{"formula": "HfNi₂Mo₆S₁₂", "sg": "Cmce", "xc": "ML-r²SCAN+rVV10", "predicted band gap [eV]": 0.3}
{"formula": "Ni₂SiGa", "sg": "Fm-3m", "case": "(210) facet", "xc": "ML-r²SCAN", "fluorine adsorption energy calculated with the r²SCAN functional [eV]": -0.9}
{"formula": "AuSn₂S₃", "sg": "Immm", "xc": "ML-r²SCAN+rVV10", "predicted band gap [eV]": 0.0}
{"formula": "KRb₃Zr₂Zn₂Se₈", "sg": "P2/m", "case": "neutral V(Zn) center, under zinc-rich conditions", "xc": "ML-r²SCAN+rVV10", "E_f [eV]": 2.4}
{"formula": "SrTi₂O₂(BO₃)₂", "sg": "R-3m", "xc": "ML-r²SCAN+rVV10", "remark": "without LO-TO splitting", "highest optical phonon frequency at Γ [cm^-1]": 1305}
{"formula": "CuZn(110)/rock salt-structured NaF(110) interface", "xc": "ML-r²SCAN+rVV10 with HSE06 band edges", "Schottky barrier height for electrons [eV]": 3.4}
{"formula": "RbHfF₅", "sg": "Cmce", "case": "Nb(Hf) center", "xc": "ML-r²SCAN with HSE06 band edges", "remark": "further charges may be stable", "(0/-) level relative to the valence band maximum [eV]": 7.2}
{"formula": "Te₃₄As₂₅Ge₁₅Si₁₄Se₁₂ glass", "xc": "ML-r²SCAN+D3", "remark": "a learned potential made the glass", "predicted Eg (without band tails) [eV]": 1.2}
{"formula": "NiPdCuAl", "sg": "F-43m", "xc": "ML-r²SCAN", "bulk elastic modulus [GPa]": 179}
{"formula": "H₀.₄Ge₀.₃₅C₀.₂₅ glass (1.916 g/cc)", "xc": "ML-r²SCAN", "remark": "a learned potential made the glass", "low-frequency dielectric constant": 9}
{"formula": "K₂CsCaBr₅", "sg": "Cmc2₁", "xc": "ML-r²SCAN+rVV10", "predicted band gap [eV]": 4.8}
{"formula": "Cs₂RbCoF₆", "sg": "Immm", "xc": "ML-r²SCAN+U+rVV10", "remark": "without LO-TO splitting", "highest optical phonon frequency at Γ [cm^-1]": 520}